Estimated by a model fitted to DFT

Q: What does surrogate r2SCAN+rVV10 give for Ni3S2 (01-12) grown on ScPd3 (110)?
A: The work of separation W_sep is 3.43 J/m2.

Q: What does surrogate r2SCAN+rVV10 give for P63/mmc V2AlC(0001) on I4/mmm Ba2ZrS4(001) (remark: this method failed a lab check: work of separation)?
A: The work of separation W_sep is 1.97 J/m2.

Task: estimate the surrogate r2SCAN+rVV10 result for Zr5Te4 (100) grown on Ca (110).
Answer: work of separation W_sep 1.12 J/m2

Task: estimate the surrogate r2SCAN+rVV10 result for Pm-3m TmIn3(100) on Pm-3m LaZn(111).
Answer: work of separation W_sep 2.13 J/m2

Task: estimate the surrogate r2SCAN+rVV10 result for BaAg2 (112) grown on MnIr (112).
Answer: work of separation W_sep 2.35 J/m2

Q: What does surrogate r2SCAN+rVV10 give for CuAlTe2 (110) grown on rhombohedral CuAlO2 (01-12)?
A: The work of separation W_sep is 0.77 J/m2.

Task: estimate the surrogate r2SCAN+rVV10 result for Pd (100) grown on Fe (111).
Answer: work of separation W_sep 3.94 J/m2

Task: estimate the surrogate r2SCAN+rVV10 result for Ti3AlN (100) grown on SrBi2O4 (100) (remark: this method failed a lab check: work of separation).
Answer: work of separation W_sep 0.75 J/m2

Q: What does surrogate r2SCAN+rVV10 give for ScRh3 (100) grown on VTc (100)?
A: The work of separation W_sep is 5.75 J/m2.

Q: What does surrogate r2SCAN+rVV10 give for ZnO2H2 (001) grown on ScTaO4 (010)?
A: The work of separation W_sep is 1.65 J/m2.

Task: estimate the surrogate r2SCAN+rVV10 result for YPt2 (110) grown on Ta (100).
Answer: work of separation W_sep 4.39 J/m2

Q: What does surrogate r2SCAN+rVV10 give for ScAl3 (110) grown on ScVO4 (101) (remark: this method failed a lab check: work of separation)?
A: The work of separation W_sep is 1.68 J/m2.

Task: estimate the surrogate r2SCAN+rVV10 result for F-43m InP(110) on Ia-3 Pr2O3(110).
Answer: work of separation W_sep 1.28 J/m2

Task: estimate the surrogate r2SCAN+rVV10 result for P63/mmc CuS(0001) on P63/mmc Li3P(0001) (remark: this method failed a lab check: work of separation).
Answer: work of separation W_sep 1.29 J/m2

Task: estimate the surrogate r2SCAN+rVV10 result for SrSn (010) grown on MgV2O6 (001) (remark: this method failed a lab check: work of separation).
Answer: work of separation W_sep 1.17 J/m2

Q: What does surrogate r2SCAN+rVV10 give for Fm-3m Al(111) on Fd-3m MgIn2S4(100) (remark: this method failed a lab check: work of separation)?
A: The work of separation W_sep is 1.03 J/m2.